Surrogate-model predictions

I4/mcm Cr5B3(001) on Fd-3m HfW2(100) by ML-r2SCAN+rVV10 => work of separation per unit area 5.8 J m⁻²
hexagonal Ti₂GaN(10-10)/tetragonal W₂B(101) interface by ML-r2SCAN+rVV10 => work of separation per unit area 2.83 J m⁻²